These calculated values have been blurred a little, so none is exact

When Sb substituting for Si next to interstitial N in silicon is calculated with approximate HSE06, the ε(+2/+1) − E_V is 0.03 eV.
We ran approximate HSE06 on the P_Si substitutional defect and one P atom in place of a host Si atom on neighbouring sites in α-quartz SiO2 (space group P3221) (remark: the host may rearrange around P_Si–P_Si(0)) and found that its binding energy of the pair in charge state 0 is 2.84 eV.
We ran approximate HSE06 on W on Hf's site next to Y on Hf's site in monoclinic HfO2 (space group P21/c) (remark: some electrons of W_Hf(-3) may be the host's own) and found that its equilibrium binding energy at the conduction band's bottom is -0.65 eV.
When Si on C's site next to a vacancy of C in 4H-SiC is calculated with approximate HSE06 (remark: Si_C–v_C can rearrange into a lower defect), the pair binding energy (Si_C(0) + v_C(-1) → Si_C–v_C(-1)) is 1.59 eV.
We ran approximate HSE06 on substitutional Al on the C site and one C atom in an interstitial position side by side in cubic diamond (C) and found that its binding energy of the 0 complex is 3.04 eV.
When the Si_Ga-H_i pair in alpha-GaN is calculated with approximate HSE06, the location of ε(+2/0) above the valence band edge is 2.53 eV.
When a complex of N substituting for O and an extra, interstitial Ga atom in beta-Ga2O3 (space group C2/m) is calculated with approximate HSE06, the energy released by the reaction N_O(-1) + Ga_i(+1) → N_O–Ga_i(0) is 0.64 eV.
When diffusing Li interstitials with charge +1 in ZnO (wurtzite) is calculated with approximate r2SCAN, the rate-limiting migration barrier (along [0 0 1]) is 0.56 eV.
When titanium substituting for silicon beside phosphorus substituting for silicon in beta-Si3N4 is calculated with approximate HSE06, the binding energy of the neutral pair is 2.34 eV.
When the V_O-V_O pair in cubic Sc2O3 is calculated with approximate HSE06, the location of ε(+2/+1) above the valence band edge is 3.68 eV.
When a single Ca atom replacing Al paired with the C-on-O substitution at nearest-neighbour distance in alpha-Al2O3 is calculated with approximate HSE06, the transition level for -1/-2 relative to the VBM is 4.43 eV.
When migration of interstitial Pt in MgO (space group Fm-3m) (rock-salt, charge +2) is calculated with approximate r2SCAN, the migration enthalpy (in all three dimensions) is 1.13 eV.
We ran approximate HSE06 on a nearest-neighbor pair of a vacant P site and Mg substituting for Ga in cubic GaP (remark: v_P can rearrange into a lower defect) and found that its pair binding energy (Mg_Ga(-1) + v_P(+3) → Mg_Ga–v_P(+2)) is 0.62 eV.
When Si migration by the interstitial mechanism in YF3 (space group Pnma) (orthorhombic, charge +4) is calculated with approximate r2SCAN (remark: 1 of the search's elastic bands or relaxations gave no result, which could hide a lower path), the migration barrier (along [0 1 0]) is 2.1 eV.
We ran approximate HSE06 on the W_Mo-H_i pair in molybdenite (MoS2) (space group P63/mmc) and found that its +1/0 level, VBM-referenced is 0.92 eV.
We ran approximate r2SCAN on interstitial Ni carrying total charge 0 in zinc-blende BAs and found that its migration barrier (in all three dimensions) is 0.85 eV.
We ran approximate HSE06 on Mo at a site normally held by W adjacent to a vacancy left by a missing W atom in 2H-WS2 (space group P63/mmc) and found that its binding energy (positive if they attract) (Mo_W(0) + v_W(-1) → Mo_W–v_W(-1)) is -0.07 eV.
When Zr_Ni bound to a nearest-neighbour Ni vacancy in fluorite-type NiSi2 is calculated with approximate r2SCAN (remark: In r2SCAN the search met a form with two or more host atoms on other elements' sites, 2.4 eV under the path's top; The r2SCAN search in 96 sites also met a path whose top is at only about 3.2 eV), the migration enthalpy (at least along [0 1 1]) is 3.54 eV.
When a nearest-neighbor pair of a vacancy on the In site and Sn substituting for Ga in InGaZnO4 (space group P2/m) (an ordered alloy) is calculated with approximate HSE06 (remark: Sn_Ga–v_In(+2) can rearrange into a lower defect; the host may rearrange around Sn_Ga–v_In(+2); a lower state of Sn_Ga–v_In(+2) may be missing; Sn_Ga–v_In can rearrange into a lower defect; the host may rearrange around v_In(0)), the binding energy (positive if they attract) (Fermi level at the valence band's top) is 0.9 eV.
We ran approximate HSE06 on a Zn atom occupying an In site in bixbyite In2O3 (remark: the host may rearrange around Zn_In(+1)) and found that its transition level above valence band (+1/0) is 1.43 eV.
We ran approximate HSE06 on the +5 state of interstitially diffusing Ta in LaAlO3 (space group R-3c) (rhombohedral) (remark: In r2SCAN a form with the displaced host atom further from the guest, or the host further rearranged, lies up to 0.7 eV below the lowest compact form) and found that its activation energy for migration (in all three dimensions) is 4.57 eV.
We ran approximate HSE06 on C on O's site next to N on O's site in monoclinic ZrO2 (remark: a level of C_O–N_O may be missing) and found that its binding energy of the pair in charge state -3 is -0.75 eV.
We ran approximate r²SCAN on vanadium interstitial migration in cubic Y₃Al₅O₁₂ (space group Ia3̄d, No. 230) (garnet, doubly positive, unpaired electrons: 3) and found that its ΔEm for 3D migration is 0.64 eV.
We ran approximate HSE06 on a Si atom occupying an Al site paired with an Al vacancy in zinc-blende AlAs (remark: Si_Al–v_Al can rearrange into a lower defect; v_Al can rearrange into a lower defect) and found that its complex binding energy for total charge -2 is 1.63 eV.